Approximate values: calculated results with some random noise added.

Next is O_{i} diffusion in InGaAs2 (P-4m2, ordered zinc-blende, neutral charge state), where approximate r2SCAN puts the migration barrier (within the (0 0 1) plane) at about 1.13 eV.
Approximate r2SCAN predicts the migration barrier (within the (0 0 1) plane) for Fe_{i} diffusion in tin monoxide (SnO) (P4/nmm, tetragonal, 1+ charge state, unpaired electrons: 3) to be 0.6 eV.
For K_{i} diffusion in boron nitride (BN) (P63/mmc, hexagonal, 1+ charge state), approximate r2SCAN gives the migration barrier (within the (0 0 1) plane) as 0.21 eV.
The table lists the approximate HSE06 migration barrier (along [1 0 1]) for As_{i} diffusion in hafnium oxide (HfO2) (P21/c, monoclinic, 3+ charge state) as about 3.48 eV.
The table lists the approximate r2SCAN migration barrier (in all three dimensions) for V_{Al}-mediated Ag_{Al} diffusion in aluminum (Al) (Fm-3m, fcc) as about 0.91 eV.
With exchange and correlation described by approximate HSE06, the migration barrier (along [0 0 1]) for Ti_{i} diffusion in hafnium silicate (HfSiO4) (I41/amd, zircon-type, 2+ charge state, unpaired electrons: 2) is 0.14 eV.
The approximate HSE06 migration barrier (along [0 0 1]) for Ni_{i} diffusion in titanium dioxide (TiO2) (P42/mnm, rutile, 2+ charge state, unpaired electrons: 2) (remark: By the program's test, r2SCAN's top is a crossing of two electronic states, and not a smooth saddle) is about 1.28 eV.
Based on approximate r2SCAN, the migration barrier (within the (0 0 1) plane) for Ga_{i} diffusion in silicon carbide (SiC) (P63mc, 4H, 3+ charge state) is estimated at 1.75 eV.
At the approximate HSE06 level, the migration barrier (in all three dimensions) for Zn_{i} diffusion in magnesium oxide (MgO) (Fm-3m, rock-salt, neutral charge state) is 1.0 eV.
Note that the approximate r2SCAN migration barrier (within the (0 0 1) plane) for Ca_{i} diffusion in molybdenum disulfide (MoS2) (P63/mmc, bulk 2H, 2+ charge state) (remark: r2SCAN's barrier changed by -0.28 eV from the smaller supercell to the larger, so it may not be converged in the cell's size) is 1.65 eV.
What does approximate r2SCAN give for the migration barrier (along [0 1 0]) of V_{As}-mediated S_{As} diffusion in InGaAs2 (P-4m2, ordered zinc-blende, 2+ charge state) (remark: The search reached its limit of time before it had tried every likely hop, so a lower path is likelier than usual; The guest and the vacancy have formal charges of one sign, so they may repel, and be kept together only by the definition)? about 2.41 eV.
We report the approximate r2SCAN migration barrier (in all three dimensions) for V_{Te}-mediated P_{Te} diffusion in zinc telluride (ZnTe) (F-43m, zinc-blende, 1+ charge state) as about 1.99 eV.
At the approximate r2SCAN level, the migration barrier (in all three dimensions) for Cu_{i} diffusion in strontium titanate (SrTiO3) (I4/mcm, tetragonal, 2+ charge state, unpaired electrons: 1) is 1.53 eV.
Question: For V_{Zn}-mediated Sn_{Zn} diffusion in zinc sulfide (ZnS) (F-43m, zinc-blende, neutral charge state), what is the migration barrier (in all three dimensions) in approximate r2SCAN? Answer: about 1.48 eV.
For a system consisting of P_{i} diffusion in HZO (HfZrO4) (Pc, ordered ferroelectric, 1- charge state), the approximate r2SCAN migration barrier (along [0 0 1]) is about 0.54 eV.
For the migration barrier (along [0 0 1]) of Ni_{i} diffusion in disilicon dinitride oxide (Si2N2O) (Cmc21, orthorhombic, 1+ charge state, unpaired electrons: 1), approximate r2SCAN yields 0.2 eV.
The approximate r2SCAN number for the migration barrier (along [1 0 0]) of Co_{i} diffusion in HZO (HfZrO4) (Pc, ordered ferroelectric, 3+ charge state) (remark: At the highest saddle the closed shell isn't the lowest electronic state; If the spin changes on the way, to 2 unpaired electrons, the barrier in r2SCAN in the smaller cell could be as low as 3.18 eV; If the spin changes on the way, to 4 unpaired electrons, the barrier in r2SCAN could be as low as 2.86 eV; If the spin changes on the way, to 4 unpaired electrons, the barrier in HSE06 could be as low as 2.88 eV) is 3.37 eV.
What does approximate r2SCAN give for the migration barrier (in all three dimensions) of Ca_{i} diffusion in scandium oxide (Sc2O3) (Ia-3, bixbyite, 2+ charge state)? 2.09 eV.
